Machine-learning estimates (not first-principles results).

Calculations on Mo at the Al position in Al1 Ce3 S7 Zn1 (#173) with ML-HSE06 (remark: further charges may be stable) yield a (0/-) acceptor level above the valence band of 2.00 eV.
With ML-DD-RSH-CAM, we obtain for Cr at the Sn position in La3 Li1 S7 Sn1 (#15) (remark: further charges may be stable) a (0/-) acceptor level above the valence band of 1.01 eV.